- C<sub>12</sub>H<sub>24</sub>HgCl<sub>2</sub>O<sub>6</sub> (C2/m): ML-r2SCAN+rVV10 m<sub>h</sub>* 6.7 m₀
- HgW2Se4 (P-3m1), (11-20) surface, from the bulk band edges: ML-HSE06 ionisation energy 5.14 eV
- Al<sub>0.3125</sub>In<sub>0.6875</sub>As–Ga<sub>0.75</sub>Al<sub>0.25</sub>Sb heterointerface (substrate: GaSb(001)): ML-HSE06 + spin-orbit coupling (remark: this method failed a lab check) valence band step from Al<sub>0.25</sub>Ga<sub>0.75</sub>Sb to In<sub>0.6875</sub>Al<sub>0.3125</sub>As -0.54 eV
- Zr<sub>2</sub>TaAlC<sub>2</sub> (P6<sub>3</sub>/mmc): ML-r2SCAN estimated band-gap energy 0.00 eV
- amorphous Sm1O1.71Ca0.19 on SiGe: ML-r2SCAN with hybrid band edges (remark: a learned potential made the glass; this method failed a lab check; 4f levels left out) conduction band offset (CBO, Sm<sub>1</sub>O<sub>1.71</sub>Ca<sub>0.19</sub> relative to SiGe) 1.80 eV
- Fe17Pt2 (Fmmm): ML-r2SCAN E<sub>f</sub> -0.07 eV/atom
- NaNiInCl<sub>6</sub> (P-31c), at 300 K: ML-r2SCAN+U monoisotopic lattice thermal conductivity 1.65 W/(m K)
- Ga<sub>0.5</sub>In<sub>0.5</sub>Sb–Ga<sub>0.75</sub>In<sub>0.25</sub>Sb heterointerface (substrate: GaSb(001)): ML-HSE06 + spin-orbit coupling (remark: this method failed a lab check) valence band step from In<sub>0.25</sub>Ga<sub>0.75</sub>Sb to In<sub>0.5</sub>Ga<sub>0.5</sub>Sb 0.07 eV
- film of Mg<sub>3</sub>NF<sub>3</sub> (100) [Pm-3m] on Ba<sub>2</sub>ZnO<sub>3</sub> (001) [C2/c]: ML-r2SCAN+rVV10 with HSE06 band edges valence band step from Ba<sub>2</sub>ZnO<sub>3</sub> to Mg<sub>3</sub>NF<sub>3</sub> 0.35 eV
- NaTaO<sub>3</sub> (001) (orthorhombic perovskite structure) with an Ir (111) overlayer: ML-r2SCAN+rVV10 (remark: this method failed a lab check) interface separation energy 1.05 J/m^2
- YCuMgS<sub>3</sub> (Cmcm): ML-DD-r2SCANH with spin-orbit coupling estimated band-gap energy 2.63 eV
- V<sub>2</sub>Fe<sub>3</sub>Ge<sub>2</sub> (R3m): ML-r2SCAN high-frequency dielectric constant ε<sub>∞</sub> 31.7
- Pd<sub>2</sub>Sc<sub>2</sub>O<sub>7</sub> (Fd-3m): ML-PBEsol+U (remark: without LO-TO splitting) highest optical phonon frequency at Γ 710 1/cm
- film of GaSb (110) [F-43m] on CuInTe<sub>2</sub> (103) [I-42d]: ML-r2SCAN+rVV10 with HSE06 band edges valence band step from CuInTe<sub>2</sub> to GaSb 0.30 eV
- MgAl<sub>2</sub>SnN<sub>4</sub> (I-42m), N diffusion via vacancies, ion charge: -3, path: the easiest: ML-HSE06 on a learned potential's paths migration barrier E<sub>m</sub> 1.93 eV
- TiVCr<sub>4</sub> (P4/nmm): ML-r2SCAN shear modulus 77 GPa
- interface between crystalline MoZrC<sub>2</sub> and Al<sub>2</sub>O<sub>3</sub>, with 4.5 interfacial O atoms per nm²: ML-r2SCAN (remark: a learned potential made the glass; this method failed a lab check) eWF 4.10 eV
- Cd<sub>4</sub>TeSe<sub>2</sub>S (I-42m), Sm on the Cd site (SmCd): ML-r2SCAN+rVV10 with HSE06 band edges (remark: further charges may be stable; 4f levels left out) ε(1+/0) − E<sub>v</sub> 1.52 eV
- LiGeBO3 (Cc): ML-HSE06 E<sub>f</sub> -2.00 eV/atom
- double perovskite NaCa<sub>2</sub>IO<sub>6</sub> (001): ML-r2SCAN E<sub>surf</sub> 1.05 J/m^2
- ordered In<sub>1.5</sub>Al<sub>0.5</sub>S<sub>3</sub> (I4<sub>1</sub>/amd): ML-r2SCAN E<sub>f</sub> -0.87 eV/atom
- LaCu<sub>2</sub>Ga (Pnma), pair of Ga_Cu and Cu_Ga antisite defects, charge: 0: ML-r2SCAN formation energy of a close antisite pair 0.44 eV
- MoAs<sub>2</sub>O<sub>6</sub> (100) (Aea2): ML-r2SCAN+rVV10 E<sub>surf</sub> 0.33 J/m^2
- BaCdS2 (Pnma): ML-r2SCAN compression modulus 46.4 GPa